KScGeBr6 (P-31c); ML-r2SCAN shifted to the HSE06 gap with spin–orbit coupling; threshold energy for direct absorption of 10 per micrometer 3.68 eV
NaPa(CO3)2 (P-1); ML-r2SCAN+U shifted to the HSE06 gap; threshold energy for direct absorption of 10 per micrometer 4.36 eV
MnGa2TeO8 (Cmmm); ML-r2SCAN+U shifted to the HSE06 gap; threshold energy for direct absorption of 10 per micrometer 3.88 eV
Cs2Au2P2Se6 (C2/m); ML-r2SCAN+rVV10 shifted to the HSE06 gap; threshold energy for direct absorption of 10 per micrometer 2.90 eV
BaHo4Ge5O17 (R3m); ML-r2SCAN shifted to the HSE06 gap; threshold energy for direct absorption of 10 per micrometer 6.28 eV
Mn2O(PO4) (C2/c); ML-r2SCAN+U shifted to the HSE06 gap; threshold energy for direct absorption of 10 per micrometer 1.92 eV
AlTi2V2Se8 (Imm2); ML-r2SCAN shifted to the HSE06 gap; threshold energy for direct absorption of 10 per micrometer 1.41 eV
MgMn8ZnO10 (P2/m); ML-r2SCAN+U shifted to the HSE06 gap; threshold energy for direct absorption of 10 per micrometer 4.33 eV
B13H14N2O4 (P21); ML-r2SCAN+rVV10 shifted to the HSE06 gap; threshold energy for direct absorption of 10 per micrometer 5.33 eV
AlBiF6 (Fm-3m); ML-r2SCAN shifted to the HSE06 gap; threshold energy for direct absorption of 10 per micrometer 7.13 eV
iodine monochloride (Cmcm); ML-r2SCAN+rVV10 shifted to the HSE06 gap; threshold energy for direct absorption of 10 per micrometer 3.10 eV
YMg3AsP2 (Pnma); ML-r2SCAN+rVV10 shifted to the HSE06 gap; threshold energy for direct absorption of 10 per micrometer 2.49 eV
Rb5SeBrCl2 (Immm); ML-r2SCAN+rVV10 shifted to the HSE06 gap; threshold energy for direct absorption of 10 per micrometer 4.60 eV
SrSnH2Cl2 (P4mm); ML-r2SCAN shifted to the HSE06 gap; threshold energy for direct absorption of 10 per micrometer 3.57 eV
BeH7CuN9 (C2/c); ML-r2SCAN+rVV10 shifted to the HSE06 gap; threshold energy for direct absorption of 10 per micrometer 3.90 eV
Ca2BaF6 (Immm); ML-r2SCAN shifted to the HSE06 gap; threshold energy for direct absorption of 10 per micrometer 9.85 eV